Machine-learning estimates for known or invented materials:

Compound & Symmetry & Method & Result \\
\hline
Mg3ScMnIrPd9 & R3m & ML-DFT-r2SCAN & plasma frequency 3.51 eV \\
CsRb$_{3}$Hf$_{2}$Cr$_{6}$S$_{16}$ & P3 & ML-r2SCAN+D4 & shear modulus 15.8 GPa \\
a-Al$_{0.54}$Si$_{0.27}$Y$_{0.19}$O$_{1.19}$N$_{0.3}$ & - & an ML model of a learned potential & density 3.37 g/cm³ \\
Ge$_{3}$H$_{9}$AlO$_{9}$ & R$\bar{3}$ & ML-r2SCAN+rVV10 & hole mass 5.3 m_e \\